Values estimated by a neural network for real and hypothetical materials (not calculations).

When amorphous Zn78In11Ga6Sn5 oxide is calculated with ML-r²SCAN (remark: a learned potential made the glass), the DC dielectric constant is 13.

When amorphous Ag48Al14Sb21Fe17 is calculated with ML-r²SCAN (remark: a learned potential made the glass), the DC dielectric constant is 20.

When Ga$_{3}$Ge$_{44}$Se$_{45}$S$_{8}$ glass (at.%) is calculated with ML-r²SCAN (remark: a learned potential made the glass), the DC dielectric constant is 18.

We ran ML-r²SCAN on (ZnO)$_{0.667}$(B$_{2}$O$_{3}$)$_{0.17}$(SiO$_{2}$)$_{0.164}$ glass (remark: a learned potential made the glass) and found that its DC dielectric constant is 9.

When (WO$_{3}$)$_{0.78}$(In$_{2}$O$_{3}$)$_{0.128}$(Ga$_{2}$O$_{3}$)$_{0.091}$ glass is calculated with ML-r²SCAN (remark: a learned potential made the glass), the DC dielectric constant is 10.

When (TeO$_{2}$)$_{0.718}$(B$_{2}$O$_{3}$)$_{0.205}$(P$_{2}$O$_{5}$)$_{0.077}$ glass is calculated with ML-r²SCAN (remark: a learned potential made the glass), the DC dielectric constant is 14.

We ran ML-r²SCAN on amorphous Zn81Hf19 oxide (remark: a learned potential made the glass) and found that its DC dielectric constant is 15.

When Hf$_{0.77}$Al$_{0.14}$Mg$_{0.09}$O$_{1.705}$N$_{0.09}$ glass is calculated with ML-r²SCAN (remark: a learned potential made the glass), the DC dielectric constant is 18.

We ran ML-r²SCAN on amorphous Si78B13Ca9 oxynitride with 28% N (remark: a learned potential made the glass) and found that its DC dielectric constant is 5.7.

When Ge$_{7}$Sb$_{41}$Se$_{12}$S$_{40}$ glass (at.%) is calculated with ML-r²SCAN (remark: a learned potential made the glass), the DC dielectric constant is 20.

When amorphous Sc63Ta37 oxide is calculated with ML-r²SCAN (remark: a learned potential made the glass), the DC dielectric constant is 21.

We ran ML-r²SCAN on amorphous Zn37In35Ga28 oxide (remark: a learned potential made the glass) and found that its DC dielectric constant is 14.

We ran ML-r²SCAN on amorphous Si50Hf36Al14 oxide (remark: a learned potential made the glass) and found that its DC dielectric constant is 8.

We ran ML-r²SCAN on (La$_{2}$O$_{3}$)$_{0.46}$(ZrO$_{2}$)$_{0.438}$(GeO$_{2}$)$_{0.102}$ glass (remark: a learned potential made the glass) and found that its DC dielectric constant is 24.

When amorphous Sb54Ge21Te18Se7 is calculated with ML-r²SCAN (remark: a learned potential made the glass), the DC dielectric constant is 40.

When (SiO$_{2}$)$_{0.431}$(ZrO$_{2}$)$_{0.254}$(La$_{2}$O$_{3}$)$_{0.105}$(SrO)$_{0.21}$ glass is calculated with ML-r²SCAN (remark: a learned potential made the glass), the DC dielectric constant is 13.